Estimates for ideal, clean interfaces

surrogate r2SCAN+rVV10 run on P63/mmc Hf3Al3C5 (0001) on a P-3m1 ZrTe2 (0001) substrate finished: work of interfacial separation = 1.22 J m⁻²
surrogate r2SCAN+rVV10 run on Pm-3m MgPd (110) on a Pm-3m HfRu (100) substrate finished: work of interfacial separation = 3.26 J m⁻²
surrogate r2SCAN+rVV10 run on Cu3Au(111) on MoB2(01−12) (rhombohedral MoB2 structure) (remark: this method has passed no lab check, and failed one on pairs that react) finished: work of separation (WoS) = 3.15 J m⁻²
surrogate r2SCAN+rVV10 run on P63/mmc Mg (0001) on an Immm Rb2PtS2 (001) substrate (remark: this method failed a lab check: work of separation) finished: work of interfacial separation = 0.27 J m⁻²